Rough figures, taken from calculations and perturbed at random

approximate HSE06 predicts that the Si monovacancy as a nearest neighbour of one F atom in place of a host C atom in 4H-SiC (remark: v_Si can rearrange into a lower defect) has a pair binding energy at total charge +1 of 4.48 eV. approximate HSE06 predicts that a H atom at an interstitial site beside substitutional O on the N sublattice in β-Si3N4 (remark: the host may rearrange around O_N–H_i(-4); some electrons of O_N–H_i(-4) may be the host's own; O_N–H_i(-4) may not be converged) has a position of the -2/-4 level above the VBM of 5.17 eV. approximate HSE06 predicts that the Hf-on-Ge substitution paired with Y occupying one Ge site at nearest-neighbour distance in hexagonal GeO2 (remark: Hf_Ge–Y_Ge(0) is lower with its parts further apart; Y_Ge can rearrange into a lower defect) has an energy gain upon Hf_Ge(0) + Y_Ge(0) → Hf_Ge–Y_Ge(0) of -0.09 eV. approximate HSE06 predicts that P on the Si sublattice directly beside Zn occupying one Si site in diamond cubic Si has a charge-neutral pair binding energy of 2 eV. approximate HSE06 gives arsenic at a silicon site paired with a vacancy on the oxygen site in α-quartz SiO2 (P3221) (remark: the host may rearrange around As_Si–v_O(+1)) a binding energy (positive if they attract) (As_Si(+1) + v_O(0) → As_Si–v_O(+1)) of 2.7 eV. approximate HSE06 gives the As_N-Mn_Ga complex in wurtzite GaN a binding energy in the neutral charge state of 0.87 eV. approximate HSE06 predicts that N on O's site next to Ti on Ga's site in β-Ga2O3 (remark: N_O–Ti_Ga(+4) may not be converged) has a transition level for +4/+2 relative to the VBM of 0.76 eV. approximate HSE06 gives the Ti_Al-Y_Al complex in wurtzite AlN a (+1/0) level measured from the valence band maximum of 3.96 eV. approximate HSE06 gives substitutional Sb on the Ge site next to a single Sb atom replacing Ge in germanium a binding energy (positive if they attract) (between neutral defects) of -0.1 eV. approximate HSE06 predicts that the Lu_Hf-Sr_Hf pair in monoclinic HfO2 (remark: the host may rearrange around Lu_Hf–Sr_Hf(0); the host may rearrange around Lu_Hf–Sr_Hf(-1)) has a ε(0/-1) referenced to the valence band edge of 1.06 eV. approximate HSE06 predicts that a vacancy on the Ga sublattice in the first coordination shell of a vacancy on the P sublattice in zinc-blende GaP has a E_C − ε(0/-2) of 1.37 eV. approximate HSE06 gives interstitial O beside a Ga_Al substitution in α-Al2O3 a binding energy (positive if they attract) (Ga_Al(0) + O_i(-2) → Ga_Al–O_i(-2)) of 0.12 eV. approximate r2SCAN predicts that interstitial antimony diffusion in BN (F-43m) (zinc-blende, charge -1) has a migration enthalpy (in all three dimensions) of 5.62 eV. approximate HSE06 predicts that fluorine in place of one oxygen atom in wurtzite BeO (P63mc) (remark: some electrons of F_O(-3) may be the host's own) has a ε(-1/-3) referenced to the valence band edge of 8.76 eV. approximate HSE06 gives vacancy-mediated In diffusion in ZnS (F-43m) (zinc-blende, on Zn's site, paired with a vacancy of Zn, charge -1) a migration barrier (in all three dimensions) of 1.17 eV. approximate r2SCAN gives interstitial As diffusion in ZnO (P63mc) (wurtzite, charge +3) (remark: In r2SCAN a form with the displaced host atom further from the guest, or the host further rearranged, lies up to 0.4 eV below the lowest compact form) a migration energy (within the (0 0 1) plane) of 0.72 eV. approximate HSE06 gives Al on Zr's site next to Ga on Zr's site in monoclinic ZrO2 (P21/c) (remark: the host may rearrange around Al_Zr–Ga_Zr(+1); the host may rearrange around Al_Zr(+1)) a stabilization energy of the pair in Al_Zr(+1) + Ga_Zr(0) → Al_Zr–Ga_Zr(+1) of 1.58 eV. approximate r2SCAN predicts that Hf_int in charge state +2 in Y2O3 (Ia-3) (bixbyite) has a migration barrier (in all three dimensions) of 1.81 eV. approximate HSE06 predicts that In at a site normally held by Ga immediately neighbouring the Ga_As substitutional defect in zinc-blende GaAs has a pair binding energy for a Fermi level at the valence band's top of 0.28 eV. approximate r2SCAN predicts that B(i)^+3 in rutile TiO2 has a migration barrier (along [0 0 1]) of 0.46 eV. approximate HSE06 predicts that a single H interstitial next to one Ge atom in place of a host In atom in bixbyite In2O3 has a neutral-state association energy of -0.49 eV. approximate HSE06 gives Y at a Zr site paired with a H_i interstitial in Hf0.5Zr0.5O2 in hafnia's polar orthorhombic form, with Hf and Zr in alternate (001) planes an energy gain upon Y_Zr(0) + H_i(+1) → Y_Zr–H_i(+1) of 0.07 eV. approximate HSE06 predicts that the Ti_Hf-Y_Hf pair in zircon-type HfSiO4 has a binding energy (attraction positive) for Ti_Hf(0) + Y_Hf(-1) → Ti_Hf–Y_Hf(-1) of -0.67 eV. approximate HSE06 gives a C interstitial beside substitutional B on the C sublattice in cubic diamond (C) a transition level for -1/-2 relative to the VBM of 4.98 eV.